At the ML-HSE level, Si₂₁Sr₂₁O₄₇.₅N₁₀.₄ glass (remark: a learned potential made the glass) shows an estimated gap with tail states of 4.10 eV.
According to ML-r²SCAN+U, Ba4Zr2NiMo2O13 (Ibam) has an incompressibility of 166 GPa.